Machine-learning estimates for real and hypothetical materials

[ML-r2SCAN+rVV10 with HSE06 band edges] IrTe₂ contact to MoSSe monolayer (Se side down) (remark: this method failed a lab check): electron barrier = 1.2 eV